Machine-learning estimates, not calculations

## α-Al$_{2}$O$_{3}$, Ti dopant on an Al site neighboring the vanadium interstitial
ML-estimated DFT-HSE06 results
remark: shallow levels aren't counted
transition level above valence band (+4/+3): 1.78 eV

## tetragonal SrTiO$_{3}$ (No. 140), nearest-neighbor B$_{\mathrm{Ti}}$–Y$_{\mathrm{Ti}}$ pair
ML-estimated DFT-HSE06 results
remark: shallow levels aren't counted
transition level above valence band (-1/-2): 0.73 eV

## zincite (ZnO), nearest-neighbor Si$_{\mathrm{Zn}}$–Zr$_{\mathrm{Zn}}$ pair
ML-predicted DFT-HSE06 results
remark: shallow levels aren't counted
transition level above valence band (+4/+2): 2.14 eV

## C (Fd-3m), P on C's site next to Te on C's site
ML-DFT-HSE06 results
remark: shallow levels aren't counted
transition level above valence band (+2/+1): 1.73 eV